# Estimates from a network trained on simulations for real and hypothetical materials (not calculations)

* melt-quenched amorphous silicon tantalum oxynitride (Si0.85Ta0.15O1.923N0.101): an ML model of a learned potential ρ 2.99 g/cm3
* melt-quenched amorphous Te0.87As0.13: an ML model of a learned potential ρ 5.77 g/cm3
* amorphous Si51Ta30Al19 oxynitride with 35% N: an ML model of a learned potential ρ 4.49 g/cm3
* melt-quenched amorphous silicon aluminum tantalum oxynitride (Si0.52Al0.41Ta0.07O1.052N0.518): an ML model of a learned potential ρ 3.24 g/cm3
* melt-quenched amorphous Mg0.54Si0.46O1.46: an ML model of a learned potential ρ 2.66 g/cm3
* melt-quenched amorphous Ti0.59Ga0.35Y0.06O1.8: an ML model of a learned potential ρ 4.46 g/cm3
* amorphous As23Sb39Ge14S24: an ML model of a learned potential ρ 4.90 g/cm3
* melt-quenched amorphous Te0.68As0.23Ge0.09: an ML model of a learned potential ρ 5.39 g/cm3
* amorphous GeAlOxNy (Ge:Al = 56:44, O:N = 72:28): an ML model of a learned potential ρ 3.58 g/cm3
* melt-quenched amorphous Te0.8Ge0.08Se0.07Si0.05: an ML model of a learned potential ρ 5.30 g/cm3
* melt-quenched amorphous Si0.96Mg0.04Ox: an ML model of a learned potential ρ 2.19 g/cm3
* amorphous Sb45Sc29Al26 oxide: an ML model of a learned potential ρ 4.13 g/cm3
* melt-quenched amorphous Ga0.37As0.28Se0.22Sb0.13: an ML model of a learned potential ρ 4.98 g/cm3
* melt-quenched amorphous S0.52Ge0.37As0.11: an ML model of a learned potential ρ 3.33 g/cm3
* melt-quenched amorphous Si0.38Y0.34Mg0.28O1.55: an ML model of a learned potential ρ 3.67 g/cm3
* melt-quenched amorphous silicon tantalum aluminum oxynitride (Si0.74Ta0.15Al0.11O1.117N0.602): an ML model of a learned potential ρ 3.56 g/cm3
* melt-quenched amorphous silicon tantalum oxynitride (Si0.76Ta0.24O1.568N0.368): an ML model of a learned potential ρ 3.66 g/cm3
* melt-quenched amorphous Se0.83Sb0.1Te0.07: an ML model of a learned potential ρ 4.55 g/cm3
* melt-quenched amorphous Te0.55Ge0.31Se0.09Ga0.05: an ML model of a learned potential ρ 5.19 g/cm3
* melt-quenched amorphous Se0.69Sb0.31: an ML model of a learned potential ρ 5.13 g/cm3
* amorphous Si71Al29 oxide: an ML model of a learned potential ρ 2.31 g/cm3
* melt-quenched amorphous aluminum-germanium (20 at.% Al and 80 at.% Ge): an ML model of a learned potential ρ 4.53 g/cm3
* melt-quenched amorphous Se0.47Si0.26S0.16Ge0.11: an ML model of a learned potential ρ 3.10 g/cm3